A fitted model's guesses for known or invented materials

Crystal & Symmetry & System & Functional & Remark & Result \\
\hline
D019 SnMg3 & - & - & ML-r²SCAN & - & predicted band gap Eg 0.00 eV \\
interface between Ni (001) and BeO (10−10) (wurtzite structure) & - & - & ML-r2SCAN+rVV10 with HSE06 band edges & - & n-SBH 5.31 eV \\
SnCdBi2O6 & #60 & - & ML-r²SCAN & - & predicted band gap Eg 2.72 eV \\
Al with Re in solid solution (850 K) & - & - & ML-r²SCAN & - & ΔG_seg at grain boundaries -0.29 eV \\
NaRbSeO3 & #164 & - & ML-r²SCAN & - & electron band mass 1.48 m₀ \\
Tl2Ge2Te7 (0 0 1) surface & #12 & - & ML-r²SCAN & - & ionisation energy 4.96 eV \\
cubic antiperovskite lithium oxychloride & - & Nb on the Li site (NbLi) & ML-HSE & further charges may be stable & (0/+) level relative to the valence band maximum 4.51 eV \\
Sn3Rh4As & #6 & - & ML-r²SCAN & - & predicted band gap Eg 0.00 eV \\
ZrSr2Se4 & #55 & Se antisite on the Sr site (SeSr), under the most favorable growth conditions for the defect & ML-r2SCAN+rVV10 with HSE06 band edges & further charges may be stable & defect formation energy at mid-gap 1.06 eV \\
ZnSe/AlAs heterostructure, pseudomorphic on InP(001) & - & - & ML-HSE06 with spin–orbit coupling & this method failed a lab check & valence band offset Ev(first layer) − Ev(second layer) -0.41 eV \\
ZnYCsS3 & #63 & - & ML-DD-RSH-CAM with spin-orbit coupling & - & predicted band gap Eg 4.61 eV \\
non-crystalline Ge4Te55S41 & - & - & ML-r2SCAN+rVV10 & a learned potential made the glass & per-atom formation energy 0.10 eV/atom \\